Estimates for ideal, clean interfaces

Pm-3m TiRe(110) on Imm2 Cu2GeTe3(121); ML-predicted r²SCAN+rVV10; W_sep: 2.67 J/m2
P-6m2 WN(10-10) on R-3m HgIn(11-20); ML-predicted r²SCAN+rVV10; W_sep: 0.93 J/m2
tetragonal MoSi2 (001)/orthorhombic BaPd (010) interface; ML-predicted r²SCAN+rVV10; W_sep: 1.6 J/m2
trigonal Li2ZrF6 (10-11)/hexagonal InGaO3 (10-10) interface; ML-predicted r²SCAN+rVV10; W_sep: 0.55 J/m2